Neural-network predictions for materials that may not exist (not simulated directly).

[ML-r2SCAN with HSE06 band edges] orthorhombic Lu2ZrO5 in No. 63, Ta substitutional on Zr, in the growth that favours it most (remark: further charges may be stable): E_form (EF at midgap) = -0.86 eV
[ML-DFT-r2SCAN] TiCuPtB glass (atomic ratio Ti:Cu:Pt:B = 50:21:20:9) (remark: a learned potential made the glass): dens. = 8.87 g/cm3
[ML-r2SCAN+rVV10] rhombohedral Sb (antimony) in No. 166, Ru at infinite dilution: solution energy relative to the elemental solute = 1.32 eV
[ML-DFT-r2SCAN] monoclinic Sc2Si2O7 (scandium disilicate) in No. 15: optical dielectric constant calculated with r2SCAN = 3.31
[ML-HSE06 with spin–orbit coupling] InAs/InAlSb (In content 75%) heterojunction, (001) orientation, at the in-plane lattice constant of In0.6875Ga0.3125P (remark: this method failed a lab check): conduction-band offset (In0.75Al0.25Sb minus InAs) = 0.66 eV
[ML-DFT-r2SCAN] Cu3Au on an a-ZrO2 substrate (remark: a learned potential made the glass): unrelaxed interfacial separation energy per unit area = 1.02 J m⁻²
[ML-r2SCAN+rVV10] C20H24CdCl2N4O10 in P-1: K0 = 17.8 GPa
[an ML model of a dielectric-dependent hybrid with spin–orbit coupling] SrHf0.5Ti0.5O3/Sr0.5Pb0.5Zr0.5Ge0.5O3 heterojunction, (001) orientation, at the in-plane lattice constant of KTaO3 (remark: this method failed a lab check): valence-band offset (SrHf0.5Ti0.5O3 minus Sr0.5Pb0.5Zr0.5Ge0.5O3) = -0.96 eV
[ML-r2SCAN+rVV10] cubic LaPb3(100) on a hexagonal K3As(0001) substrate (remark: this method failed a lab check): W_sep = 0.66 J m⁻²
[ML-DFT-r2SCAN] tetragonal La4AuIn3 in No. 123: formation energy per atom = -0.67 eV atom⁻¹
[ML-DFT-r2SCAN] RhSb on InAlAs2(001): interface energy per unit area = 0.82 J m⁻²
[ML-r2SCAN+rVV10 with HSE06 band edges] Ag(001) on YOF(0001) (rhombohedral oxyfluoride structure): n-type Schottky barrier height = 2.90 eV
[ML-DFT-r2SCAN] orthorhombic Ba3Ga2N4 in No. 52: εs = 27.9
[an ML model of the study of adsorption in HSE06+D4 (starting from r2SCAN+rVV10's structures)] monoclinic VNi6Al3(10-3) slab in No. 11: ΔE_S* (HSE06+D4) = -2.66 eV
[ML-r2SCAN+rVV10 with HSE06 band edges] interface between Ag(001) and BaO(110): n-type Schottky barrier height = 1.16 eV
[ML-r2SCAN+rVV10] orthorhombic CaAl2SiS6 in No. 64: predicted band gap Eg = 3.38 eV
[ML-DFT-r2SCAN] rhombohedral Ba8La15MoO32(12-32) slab in No. 166: ionization potential (IP) = 2.26 eV
[ML-r2SCAN+rVV10] Sb5Se8 in C2/m, (20-1) surface: electron work function = 4.92 eV
[ML-DFT-HSE06] cubic PtAgSb in No. 216: predicted band gap Eg = 0.00 eV
[ML-r2SCAN with HSE06 band edges] orthorhombic MnTi7O16 in No. 25, O vacancy, in the growth that favours it most (remark: further charges may be stable): E_form (EF at midgap) = -0.45 eV
[ML-HSE06 on a learned potential's paths] tetragonal K2YbPtBr2F4 in No. 123, V_K migration, ion charge: 1, path: the easiest: activation barrier for hopping = 0.60 eV
[ML-DFT-r2SCAN] amorphous SiO2/HfO2 with an oxide layer of 75% Li and 25% Sm (remark: a learned potential made the glass; this method failed a lab check; the HfO2 is largely crystalline): threshold-voltage change (ΔVTH) = -0.779 V
[ML-r2SCAN+rVV10 with HSE06 band edges] rhombohedral InSe (indium monoselenide) in No. 160, As substitutional on Se, in the growth that favours it most (remark: further charges may be stable): E_form (EF at midgap) = 0.79 eV
[ML-r2SCAN on a learned potential's paths] trigonal Mg6NiCu in No. 163, V_Mg migration, path: the easiest: activation barrier for hopping = 0.33 eV
[ML-DFT-r2SCAN] orthorhombic TbMn2(041) slab in No. 63: surface energy γ = 1.38 J m⁻²
[ML-DFT-r2SCAN] tetragonal Ba2Hf2Ga17Ni3Rh2 in No. 123: elastic shear modulus = 53 GPa
[ML-DFT-r2SCAN] monoclinic CaNi3Se4 in No. 10, neutral Ni vacancy, Ni-rich: E_form = 0.60 eV
[ML-r2SCAN+rVV10] bcc Na(100) on an orthorhombic PbBi2S4(001) substrate, lattice match 2 (remark: this method failed a lab check): W_sep = 1.01 J m⁻²
[ML-DFT-r2SCAN] GaAs(110) covered by Ta2B: interface energy per unit area = 1.38 J m⁻²
[ML-DFT-r2SCAN] RbLaCeRhSe8 in C2/c: Tr(κL)/3 of the isotopically pure material at 300 K (BTE, r2SCAN functional) = 0.68 W/mK
[ML-DFT-r2SCAN] ZrRu3 in Pmm2: formation energy per atom = -0.19 eV atom⁻¹
[ML-DFT-r2SCAN] BaSn(SbO4)2 in C2/m (remark: without LO-TO splitting): highest Γ-point phonon frequency = 781 cm⁻¹